At the ML-HSE06+SOC level, the junction between Al0.1875Ga0.8125As0.875P0.125 and InxGa1−xP (x = 0.5625) grown on GaAs(001) (remark: this method failed a lab check) shows a hole barrier from the first layer into the second of 0.30 eV.
According to ML-DFT-r2SCAN, a neutral oxygen vacancy (V_O) in thulium tungsten oxide (Tm2WO6) in No. 19 (O-rich) has a formation energy of 5.89 eV.
At the ML-DFT-r2SCAN level, CaRu2As2 in I4/mmm shows a bulk modulus of 102 GPa.
According to ML-r2SCAN+rVV10, monolayer InSe on a Ti(0001) electrode has a unrelaxed work of separation of 5.13 J/m².
At the ML-DFT-HSE06 level, AlZn4InSiO9 in No. 194 shows an electronic permittivity of 3.35.
According to ML-r2SCAN+rVV10 with HSE06 band edges, monolayer phosphorene on a Pd(111) electrode (remark: this method failed a lab check) has an electron barrier of 0.50 eV.
According to ML-HSE06+SOC, the junction between In0.0625Al0.8125Ga0.125As0.9375Sb0.0625 and InxAl1−xAs (x = 0.375) grown on ZnSe(001) (remark: this method failed a lab check) has an electron barrier from the first layer into the second of 0.05 eV.
At the ML-r2SCAN+rVV10 with HSE06 band edges level, monolayer GaSe on a Re(10-10) electrode (remark: this method failed a lab check) shows an electron barrier of 1.12 eV.
According to ML-DFT-r2SCAN, the (010) surface of Zr-Fe-Zn compound Zr3Fe4Zn4 in No. 71 has a surface energy of 1.78 J/m2.
At the ML-r2SCAN with HSE06's shift level, a-Zr-Ti-Al-O (cation ratio Zr:Ti:Al = 51:26:23) (remark: a learned potential made the glass; this method failed a lab check) shows a predicted Tauc gap of 4.38 eV.
At the ML-DFT-r2SCAN level, Ge at infinite dilution in Ni (nickel) in No. 229 shows a heat of solution from its element of -0.79 eV.
At the ML-r2SCAN+U and HSE06 level, magnesium nickel vanadium oxide (Mg12Ni23VO36) in No. 8 shows a static dielectric constant of 10.8.
According to ML-DFT-r2SCAN, the (110) surface of Li2AuAl in F-43m has a surface energy of 0.96 J/m2.
At the ML-DFT-r2SCAN level, NdGaOS2 in No. 12 (at 300 K) shows an isotopically pure lattice thermal conductivity of 4.8 W/(m K).
At the ML model of a dielectric-dependent hybrid+SOC level, the junction between SrHfO3 and BaTiO3 grown on GdScO3(001) (remark: this method failed a lab check) shows an electron barrier from the first layer into the second of -2.38 eV.
According to an ML model of a dielectric-dependent hybrid+SOC, the junction between CaHfO3 and LaxBi1−xScO3 (x = 0.5) grown on Ba0.5Pb0.5SnO3(001) (remark: this method failed a lab check) has a hole barrier from the first layer into the second of -1.08 eV.
According to ML-r2SCAN+U+rVV10, chromium tin oxide (Cr2SnO8) in No. 8 has a mean electron effective mass of 4.7 m_e.
According to ML-r2SCAN+rVV10, LaMgCo4Si8Os2 in No. 12 has a shear modulus of 103 GPa.
According to ML-r2SCAN+rVV10, the (001) surface of LiMg2SbAt in No. 4 has an ionization energy of 4.23 eV.
According to ML-r2SCAN+D4, the (0001) surface of Ti10Sb6P in No. 162 has a work function of 3.47 eV.
At the ML-r2SCAN+U level, lithium lead manganese oxide (LiPbMnO4) in No. 74 shows a formation energy of -1.70 eV/atom.
At the ML-DFT-HSE06 level, amorphous silicon-tellurium (24 at.% Si and 76 at.% Te) (remark: a learned potential made the glass) shows a predicted gap without tail states of 1.63 eV.
At the ML-r2SCAN, from the Fermi surface level, vanadium molybdenum telluride (V2MoTe6) in No. 12 shows a mean plasma frequency of 1.28 eV.
According to ML-DFT-r2SCAN, vanadium telluride (V2Te3) in No. 166 has a phonon-limited resistivity at 300 K of 137 μΩ cm.